Estimates for ideal, clean interfaces

{"formula": "P-3m1 SnS2(0001) on P21/c Ca3WO6(010)", "xc": "ML-estimated r²SCAN+rVV10", "work per unit area to separate the interface into two free surfaces [J/m^2]": 0.4}